Approximate values from a learned model for real and hypothetical materials (not simulated directly).

Calculations on a (102)-oriented ZnInAsO surface (space group P4/nmm, no. 129) with ML-DFT (r2SCAN) yield a surface energy of 0.41 J/m².